ML-r2SCAN predicts that Y4OsPt2 in R-3m has a figure of merit ρλ along the optimal transport axis of 18 ×10⁻¹⁶ Ω m². ML-r2SCAN predicts that LaZnCu3Au5 in P4/mmm has a figure of merit ρλ along the optimal transport axis of 12 ×10⁻¹⁶ Ω m². ML-r2SCAN gives tetragonal Ga3CoPd8Pt3Au3 in P4mm a figure of merit ρλ along the optimal transport axis of 11 ×10⁻¹⁶ Ω m². ML-r2SCAN gives monoclinic Sr2Fe6Tc in C2/m a figure of merit ρλ along the optimal transport axis of 19 ×10⁻¹⁶ Ω m². ML-r2SCAN predicts that monoclinic La4CoSb in P21/m has a figure of merit ρλ along the optimal transport axis of 30 ×10⁻¹⁶ Ω m². ML-r2SCAN gives Y4ZnSn3 in Pmm2 a figure of merit ρλ along the optimal transport axis of 14 ×10⁻¹⁶ Ω m². ML-r2SCAN predicts that YNi4AgMo2 in P-42m has a figure of merit ρλ along the optimal transport axis of 11 ×10⁻¹⁶ Ω m². ML-r2SCAN predicts that monoclinic AgAl4Ga3 in C2/m has a figure of merit ρλ along the optimal transport axis of 7 ×10⁻¹⁶ Ω m².